{"formula": "triclinic AgCuCdSnSe4", "sg": "P1", "case": "vacant Cu site (Va_Cu), in the growth that favours it most", "xc": "ML-r²SCAN+rVV10 with HSE06 band edges", "remark": "further charges may be stable", "formation energy (charge -1, Fermi level at VBM) [eV]": 0.7}
{"formula": "orthorhombic Al2Mo3O12", "sg": "Pbcn", "case": "substitutional S impurity at the O site (S_O), in the growth that favours it most", "xc": "ML-r²SCAN with HSE06 band edges", "remark": "further charges may be stable", "formation energy (charge -1, Fermi level at VBM) [eV]": 7.2}
{"formula": "monoclinic SrB2S4", "sg": "P2_1/c", "case": "H in an interstitial position (H_i), in the growth that favours it most", "xc": "ML-r²SCAN with HSE06 band edges", "remark": "further charges may be stable", "formation energy (charge -1, Fermi level at VBM) [eV]": 3.4}
{"formula": "orthorhombic Li3P7", "sg": "P2_12_12_1", "case": "vacant P site (Va_P), in the growth that favours it most", "xc": "ML-r²SCAN with HSE06 band edges", "remark": "further charges may be stable", "formation energy (charge -1, Fermi level at VBM) [eV]": 3.1}
{"formula": "hexagonal ZnS", "sg": "P6_3mc", "case": "substitutional In impurity at the Zn site (In_Zn), in the growth that favours it most", "xc": "ML-r²SCAN with HSE06 band edges", "remark": "further charges may be stable", "formation energy (charge -1, Fermi level at VBM) [eV]": 4.6}
{"formula": "cubic MgBe3Se4", "sg": "Fm-3m", "case": "antisite Mg on the Se sublattice (Mg_Se), in the growth that favours it most", "xc": "ML-r²SCAN with HSE06 band edges", "remark": "further charges may be stable", "formation energy (charge -1, Fermi level at VBM) [eV]": 6.3}
{"formula": "orthorhombic Be16Zn3NiS20", "sg": "Pmmn", "case": "substitutional Pm impurity at the Zn site (Pm_Zn), in the growth that favours it most", "xc": "ML-r²SCAN+rVV10 with HSE06 band edges", "remark": "further charges may be stable", "formation energy (charge -1, Fermi level at VBM) [eV]": 5.8}
{"formula": "MoSeS", "sg": "P63mc", "case": "interstitial H, in the growth that favours it most", "xc": "ML-r²SCAN+rVV10 with HSE06 band edges", "remark": "further charges may be stable", "formation energy (charge -1, Fermi level at VBM) [eV]": 3.4}
{"formula": "monoclinic K2P2O5F2", "sg": "C2/c", "case": "substitutional Pm impurity at the K site (Pm_K), in the growth that favours it most", "xc": "ML-r²SCAN with HSE06 band edges", "remark": "further charges may be stable", "formation energy (charge -1, Fermi level at VBM) [eV]": 9.8}
{"formula": "rhombohedral LaLuV2O8", "sg": "R3c", "case": "H in an interstitial position (H_i), in the growth that favours it most", "xc": "ML-r²SCAN with HSE06 band edges", "remark": "further charges may be stable", "formation energy (charge -1, Fermi level at VBM) [eV]": 6.0}
{"formula": "orthorhombic GeMoS4", "sg": "Amm2", "case": "substitutional Cl impurity at the S site (Cl_S), in the growth that favours it most", "xc": "ML-r²SCAN+rVV10 with HSE06 band edges", "remark": "further charges may be stable", "formation energy (charge -1, Fermi level at VBM) [eV]": 2.6}
{"formula": "CuBe2AlS4", "sg": "I-42m", "case": "interstitial H, in the growth that favours it most", "xc": "ML-r²SCAN with HSE06 band edges", "remark": "further charges may be stable", "formation energy (charge -1, Fermi level at VBM) [eV]": 3.9}
{"formula": "BaGaAlTe4", "sg": "P4/nbm", "case": "Tm on Ga's site, in the growth that favours it most", "xc": "ML-r²SCAN+rVV10 with HSE06 band edges", "remark": "further charges may be stable", "formation energy (charge -1, Fermi level at VBM) [eV]": 3.7}
{"formula": "orthorhombic KVB2O6", "sg": "Pmn2_1", "case": "substitutional Tb impurity at the vanadium site (Tb_V), in the growth that favours it most", "xc": "ML-r²SCAN with HSE06 band edges", "remark": "further charges may be stable", "formation energy (charge -1, Fermi level at VBM) [eV]": 6.3}
{"formula": "orthorhombic Cu2SiSeS2", "sg": "Imm2", "case": "H in an interstitial position (H_i), in the growth that favours it most", "xc": "ML-r²SCAN with HSE06 band edges", "remark": "further charges may be stable", "formation energy (charge -1, Fermi level at VBM) [eV]": 2.4}
{"formula": "triclinic SbPS4", "sg": "P-1", "case": "substitutional Ge impurity at the S site (Ge_S), in the growth that favours it most", "xc": "ML-r²SCAN+rVV10 with HSE06 band edges", "remark": "further charges may be stable", "formation energy (charge -1, Fermi level at VBM) [eV]": 3.1}
{"formula": "orthorhombic BaSbO2Cl", "sg": "Cmcm", "case": "substitutional Mo impurity at the Sb site (Mo_Sb), in the growth that favours it most", "xc": "ML-r²SCAN with HSE06 band edges", "remark": "further charges may be stable", "formation energy (charge -1, Fermi level at VBM) [eV]": 5.0}
{"formula": "Hf3GeO8", "sg": "C222", "case": "Hf vacancy, in the growth that favours it most", "xc": "ML-r²SCAN with HSE06 band edges", "remark": "further charges may be stable", "formation energy (charge -1, Fermi level at VBM) [eV]": 8.8}
{"formula": "monoclinic ZnSiAsP", "sg": "Cc", "case": "substitutional Nb impurity at the Si site (Nb_Si), in the growth that favours it most", "xc": "ML-r²SCAN with HSE06 band edges", "remark": "further charges may be stable", "formation energy (charge -1, Fermi level at VBM) [eV]": 3.6}
{"formula": "hexagonal ordered W0.5Mo0.5S2", "sg": "P-6m2", "case": "substitutional Er impurity at the W site (Er_W), in the growth that favours it most", "xc": "ML-r²SCAN+rVV10 with HSE06 band edges", "remark": "further charges may be stable", "formation energy (charge -1, Fermi level at VBM) [eV]": 4.2}
{"formula": "PtAs2", "sg": "Pa-3", "case": "interstitial H, in the growth that favours it most", "xc": "ML-r²SCAN with HSE06 band edges", "remark": "further charges may be stable", "formation energy (charge -1, Fermi level at VBM) [eV]": 3.1}
{"formula": "tetragonal MgHgSn2As4", "sg": "I-4", "case": "substitutional O impurity at the As site (O_As), in the growth that favours it most", "xc": "ML-r²SCAN+rVV10 with HSE06 band edges", "remark": "further charges may be stable", "formation energy (charge -1, Fermi level at VBM) [eV]": 3.4}
{"formula": "orthorhombic K2AuP", "sg": "Cmcm", "case": "substitutional Si impurity at the P site (Si_P), in the growth that favours it most", "xc": "ML-r²SCAN+rVV10 with HSE06 band edges", "remark": "further charges may be stable", "formation energy (charge -1, Fermi level at VBM) [eV]": 2.0}
{"formula": "monoclinic Li3LuO3", "sg": "P2_1/c", "case": "Lu self-interstitial (Lu_i), in the growth that favours it most", "xc": "ML-r²SCAN with HSE06 band edges", "remark": "further charges may be stable", "formation energy (charge -1, Fermi level at VBM) [eV]": 12.6}